Compound  Symmetry  Theory  Remark  Minimal lattice thermal conductivity (k_min) [W m-1 K-1]
BiWO3  P21/c, no. 14  ML-DFT-r2SCAN  probably metallic, and in good metals electrons carry most of the heat  0.817